Estimated by a model fitted to DFT

hexagonal NiAs(10-11) covered by B32 LiGa(110) / estimated r²SCAN+rVV10 / work of separation: 1.89 J/m²
FeB-type TiB(101) covered by hexagonal Pt₂Ge(11-21) / estimated r²SCAN+rVV10 / work of separation: 4.76 J/m²
rhombohedral RbHoSe₂(10-11) covered by hexagonal PtSb(10-10) / estimated r²SCAN+rVV10 (remark: this method failed a lab check: work of separation) / work of separation: 0.47 J/m²
NaCl-type NdN(100) covered by tetragonal MoO₂(001) / estimated r²SCAN+rVV10 (remark: this method failed a lab check: work of separation) / work of separation: 2.55 J/m²
cubic VN(100) covered by hexagonal Co(10-10) / estimated r²SCAN+rVV10 / work of separation: 2.93 J/m²
rhombohedral PtTe(0001) covered by tetragonal NbAs(103) / estimated r²SCAN+rVV10 / work of separation: 0.78 J/m²
tetragonal FePt(101) covered by orthorhombic PdGe(101) / estimated r²SCAN+rVV10 / work of separation: 3.23 J/m²
orthorhombic LaFeO₃(100) covered by tetragonal CoPt(001) / estimated r²SCAN+rVV10 (remark: this method failed a lab check: work of separation) / work of separation: 1.97 J/m²
tetragonal Ta₂Ni(110) covered by hexagonal Re(0001) / estimated r²SCAN+rVV10 / work of separation: 5.59 J/m²
Ce(111)/BaO-terminated BaTiO₃(001) stack / estimated r²SCAN+rVV10 (remark: this method failed a lab check: a work of adhesion's change between two substrates) / work of separation: 1.1 J/m²
P6/mmm NbB2(10-11) on P42/mnm MoO2(100) / estimated r²SCAN+rVV10 / work of separation: 1.34 J/m²
orthorhombic CaTi₂O₄(001) covered by TaN(11-20) [P-6m2] / estimated r²SCAN+rVV10 / work of separation: 2.62 J/m²
I4/mcm Ta2Si(112) on P212121 GeF2(101) / estimated r²SCAN+rVV10 (remark: this method failed a lab check: work of separation) / work of separation: 2.46 J/m²
P63mc GaN(10-10) on I4/mmm BaO2(001) / estimated r²SCAN+rVV10 / work of separation: 0.76 J/m²
cubic YPt₃(100) covered by tetragonal CoPt(001) / estimated r²SCAN+rVV10 / work of separation: 4.82 J/m²
cubic Cu₃TaSe₄(110) covered by hexagonal Ta₃AlC₂(0001) / estimated r²SCAN+rVV10 (remark: this method failed a lab check: work of separation) / work of separation: 1.72 J/m²